Surrogate-model predictions

ML-DFT-HSE06 run on hexagonal La2O3 (P-3m1), complex formed by Cu in an interstitial position and a N atom occupying an O lattice site (remark: shallow levels aren't counted) finished: charge-state transition level (+/2+) referenced to the VBM = 1.92 eV
ML-estimated DFT-HSE06 run on diamond cubic Si (Fd-3m), complex formed by Te on a lattice site and Ag on a lattice site (remark: shallow levels aren't counted) finished: charge-state transition level (0/+) referenced to the VBM = 0.41 eV
ML-estimated DFT-HSE06 run on zinc blende InP (F-43m), complex formed by Cl in an interstitial position and an In vacancy defect (remark: shallow levels aren't counted) finished: charge-state transition level (2-/-) referenced to the VBM = 0.93 eV
ML-estimated DFT-HSE06 run on β-Ga2O3 (C2/m), complex formed by N in an interstitial position and a Se atom occupying an O lattice site (remark: shallow levels aren't counted) finished: charge-state transition level (2+/3+) referenced to the VBM = 1.31 eV